Neural-network predictions for known or invented materials.

When ZnAg12Sn4Mo in P21 is calculated with ML-r²SCAN+rVV10, the bulk modulus B is 101 GPa.
When tetragonal HoHfTaO₆ in I4cm is calculated with ML-r²SCAN, the shear elastic modulus is 86 GPa.